Estimates, from a fitted model

Each compound, then its ML-estimated indentation hardness [gigapascals]
H4O4NF: 0.21
Cu1.1Pt0.83Pd0.14Bi0.97S2.88Se0.08: 1.5
O7I2: 3.0
Nb0.6Pt2.4: 3.4
Pt2.27Rh3.73: 1.0
Sn0.9025Ge0.0475Te: 0.60
Ta0.28W0.72C: 22
LaTeNi: 3.0
Ta0.97Re0.03: 2.0
MnRu3 (Pm-3m, No. 221): 4.1
SrBi2O4: 3.0
CdCo6Ge6: 8
Ir5B2: 11
SnB2: 13
KSe7: 0.67
GeRh4C4: 10
ScRh3B0.59C0.41: 9
SrIn2Al2: 2.5
CeEuCuTe3: 1.7
strontium monocarbide: 2.9
HfMn5C6: 17
Ba2AsF9: 1.6
HfNbP: 11
Ga6P: 3.6